melt-quenched amorphous zinc indium aluminum oxide (Zn₀.₄₃In₀.₃Al₀.₂₇O₁.₂₈₅) by ML-r²SCAN+rVV10 (remark: a learned potential made the glass) → Young's modulus of elasticity 105 GPa